According to ML-r2SCAN+rVV10, Fe (110) in contact with Y-terminated aluminium diboride-structured YB₂ (112̄1) (remark: this method failed a lab check) has a work of separation of 2.94 J/m^2. At the ML-HSE06+SOC level, the junction between Zn₀.₃₁₂₅Cd₀.₆₈₇₅Te and InSb grown on InSb(001) (remark: this method failed a lab check) shows an electron barrier from Zn₀.₃₁₂₅Cd₀.₆₈₇₅Te into InSb of -0.55 eV. According to ML-r²SCAN, the (110) face of AuRh₂ (Fm3̄m, no. 225) has a specific surface energy of 1.76 J/m^2. According to ML-r2SCAN+rVV10, Rb₃Na (P6₃/mmc, no. 194) has a bulk modulus of 8.0 GPa.